Machine-learning estimates for known or invented materials (not calculations).

crystal; functional; remark; ideal work of separation (W_sep) [J m⁻²]
Fe(110) on Mn5Si3-type Ti₅Si₃(101̄0); ML-r2SCAN+rVV10; this method failed a lab check; 4.3
Ru(0001) on TiN(001) (rock salt structure); ML-r2SCAN+rVV10; this method failed a lab check; 2.9